Surrogate-model predictions

{"compound": "4H-silicon carbide", "space_group": "P6₃mc, hexagonal", "system": "complex of substitutional aluminum on the carbon site and fluorine at an interstitial site", "method": "surrogate HSE06", "complex binding energy (energy cost of separating the pair) for Fermi level at the valence band maximum [eV]": 1.65}